# ML estimates (not first-principles results)

Compound  Symmetry  Method  Predicted smallest valence-to-conduction band separation at the same k-point [eV]
HgC4N3  Ima2, no. 46  ML-hybrid DFT (HSE06)  4.30
Na6GeI8  Fm-3m  ML-hybrid DFT (HSE06)  3.69